Predictions of a model fitted to DFT

ML-HSE06 run on RbLaSiS4 (P21) finished: sub-gap reflectivity R = 0.120
ML-r²SCAN run on Cr3GaMn2Te8 (R-3m) finished: hydrostatic bulk modulus = 54 GPa